Output of a DFT surrogate

Calculations on orthorhombic NiYGaO4 [Imma, No. 74] with ML-r2SCAN+U and HSE06 yield an electronic permittivity of 3.88.